Rough figures, taken from calculations and perturbed at random

monoclinic ordered Hf₀.₅Zr₀.₅O₂ (space group Pc), Y–Ta complex (Y_Hf–Ta_Hf), long-range-ordered alloy; approximate DFT-HSE06 (remark: some electrons of Ta_Hf–Y_Hf(-5) may be the host's own; Ta_Hf–Y_Hf(-5) may not be converged; some electrons of Ta_Hf(-4) may be the host's own); pair binding energy (Ta_Hf′′′′ + Y_Hf′ → (Ta_Hf-Y_Hf)′′′′′, > 0 is attractive) -0.54 eV
GaSb, H–vacancy complex (Hᵢ–V_Sb); approximate DFT-HSE06 (remark: v_Sb–H_i(-1) can rearrange into a lower defect; v_Sb–H_i can rearrange into a lower defect; v_Sb can rearrange into a lower defect; the host may rearrange around H_i(-1)); pair binding energy (V_Sb× + Hᵢ′ → (V_Sb-Hᵢ)′, > 0 is attractive) 1.55 eV
GaP, C diffusing interstitially, 2+ charge state; approximate DFT-r2SCAN; migration energy (Em) for three-dimensional transport 0.59 eV
Cu2O (space group Pn-3m), Co migration by the interstitial mechanism, cuprite, charge 0, unpaired electrons: 3; approximate DFT-r2SCAN (remark: The search reached its limit of time before it had tried every likely hop, so a lower path is likelier than usual; Not every hop of the path was converged in the final supercell); migration energy (Em) for three-dimensional transport 1.07 eV
ZnS (space group F-43m), O migration by the vacancy mechanism, zinc-blende, on S's site, paired with a vacancy of S, charge +2; approximate DFT-r2SCAN; migration energy (Em) for three-dimensional transport 1.71 eV
anatase TiO₂, N–Mg complex (N_O–Mg_Ti); approximate DFT-HSE06 (remark: Mg_Ti–N_O(+5) has rearranged away from the named sites; Mg_Ti–N_O(+5) may not be converged; the host may rearrange around N_O(+7); N_O(+7) may not be converged); pair binding energy (Mg_Ti′′ + N_O••••••• → (Mg_Ti-N_O)•••••, > 0 is attractive) 2.64 eV
α-quartz SiO₂ (space group P3₂21), Mg–Ge complex (Mg_Si–Ge_Si); approximate DFT-HSE06; pair binding energy (Ge_Si× + Mg_Si′ → (Ge_Si-Mg_Si)′, > 0 is attractive) 0.17 eV
cubic Sc₂O₃ (space group Ia3̄), N atom occupying an O lattice site; approximate DFT-HSE06; E_CBM - E(0/-) 3.39 eV
monoclinic ZnGaInO₄ (space group P2/m), vacancy–Hf complex (V_In–Hf_In), long-range-ordered alloy; approximate DFT-HSE06 (remark: the host may rearrange around Hf_In–v_In(+1); Hf_In–v_In can rearrange into a lower defect; the host may rearrange around v_In(0)); pair binding energy (Hf_In• + V_In× → (Hf_In-V_In)•, > 0 is attractive) 0.64 eV
2H-WS2 (space group P63/mmc), Nb on W's site next to a vacancy of S; approximate DFT-HSE06; pair binding energy (Fermi level at the conduction band minimum, > 0 is attractive) -0.5 eV
GaAs, H–Ga complex (Hᵢ–Ga_As); approximate DFT-HSE06; pair binding energy (Ga_As′′ + Hᵢ• → (Ga_As-Hᵢ)′, > 0 is attractive) 2.1 eV
fluorite-type CaF₂ (space group Fm3̄m), diffusion of the Si_Ca-V_Ca complex, neutral charge state; approximate DFT-r2SCAN; migration energy (Em) for three-dimensional transport 2.02 eV
rhombohedral perovskite AlLaO₃, Hf–F complex (Hf_Al–F_O); approximate DFT-HSE06; pair binding energy (Fermi level in the middle of the gap, > 0 is attractive) -0.59 eV
bixbyite Y₂O₃ (space group Ia3̄), P diffusing interstitially, 5+ charge state; approximate DFT-r2SCAN (remark: r2SCAN's barrier changed by -0.50 eV from the smaller supercell to the larger, so it may not be converged in the cell's size); migration energy (Em) for three-dimensional transport 3.09 eV
MgO, H–Na complex (Hᵢ–Na_Mg); approximate DFT-HSE06; E(0/2-) - E_VBM 5.33 eV
rutile SnO2 (space group P42/mnm), vacancy of O next to a vacancy of O; approximate DFT-HSE06; pair binding energy (V_O• + V_O• → (V_O-V_O)••, > 0 is attractive) 1.67 eV
β-Ga₂O₃, Zr–In complex (Zr_Ga–In_Ga); approximate DFT-HSE06; pair binding energy (neutral defects, > 0 is attractive) 0.13 eV
fluorite-type CoSi₂ (space group Fm3̄m), diffusion of the Ru_Co-V_Co complex; approximate DFT-r2SCAN; migration energy (Em) for three-dimensional transport 2.29 eV
hcp Ti (space group P6₃/mmc), diffusion of the Si_Ti-V_Ti complex; approximate DFT-r2SCAN; migration energy for two-dimensional diffusion in the (0 0 1) plane 1.09 eV
2H-WSe₂, missing W atom; approximate DFT-HSE06 (remark: at or just beyond a band edge in HSE06); E(+/0) - E_VBM 0.12 eV
monoclinic ZrO₂ (space group P2₁/c), Ti–Sr complex (Ti_Zr–Sr_Zr); approximate DFT-HSE06 (remark: the host may rearrange around Sr_Zr–Ti_Zr(0); the host may rearrange around Sr_Zr(+2); the host may rearrange around Ti_Zr(+2)); pair binding energy (Fermi level at the host's own trapped hole's level, > 0 is attractive) 0.29 eV
AlN, Y–Li complex (Y_Al–Li_Al); approximate DFT-HSE06; pair binding energy (Li_Al′ + Y_Al× → (Li_Al-Y_Al)′, > 0 is attractive) -0.03 eV
θ-Al₂O₃ (space group C2/m), Be diffusing interstitially, 2+ charge state; approximate DFT-r2SCAN; migration barrier Em in the [0 1 0] direction 0.76 eV
wurtzite GaN (space group P63mc), Sc on Ga's site next to a vacancy of N; approximate DFT-HSE06; pair binding energy (Fermi level at the valence band maximum, > 0 is attractive) -0.13 eV
C (space group Fd-3m), B on C's site next to interstitial C; approximate DFT-HSE06; pair binding energy (neutral defects, > 0 is attractive) 3.1 eV
4H-SiC, Si–Ga complex (Si_C–Ga_Si); approximate DFT-HSE06 (remark: Ga_Si–Si_C can rearrange into a lower defect); pair binding energy (neutral defects, > 0 is attractive) 1.26 eV
zinc-blende Si₀.₅Ge₀.₅, vacancy–Sb complex (V_Si–Sb_Si), long-range-ordered alloy; approximate DFT-HSE06 (remark: Sb_Si–v_Si(0) can rearrange into a lower defect; Sb_Si–v_Si can rearrange into a lower defect); pair binding energy (neutral defects, > 0 is attractive) 1.46 eV
bixbyite In₂O₃ (space group Ia3̄), Ge–F complex (Ge_In–F_O); approximate DFT-HSE06; pair binding energy (Fermi level in the middle of the gap, > 0 is attractive) -0.17 eV
Si, In–Ga complex (In_Si–Ga_Si); approximate DFT-HSE06; E_CBM - E(-/2-) -0.07 eV
β-Si₃N₄, B–B complex (B_Si–B_Si); approximate DFT-HSE06 (remark: the host may rearrange around B_Si–B_Si(0)); pair binding energy (neutral defects, > 0 is attractive) 1.29 eV
molybdenite (MoS₂) (space group P6₃/mmc), sulfur–molybdenum divacancy (V_S–V_Mo); approximate DFT-HSE06; pair binding energy (neutral defects, > 0 is attractive) 2.4 eV
HfO2 (space group Pca21), Zr on Hf's site next to a vacancy of Hf; approximate DFT-HSE06 (remark: Zr_Hf–v_Hf(0) has rearranged away from the named sites; the host may rearrange around Zr_Hf–v_Hf(0); Zr_Hf–v_Hf can rearrange into a lower defect; v_Hf(0) can rearrange into a lower defect; the host may rearrange around v_Hf(0); v_Hf can rearrange into a lower defect); pair binding energy (Zr_Hf× + V_Hf× → (Zr_Hf-V_Hf)×, > 0 is attractive) 0.43 eV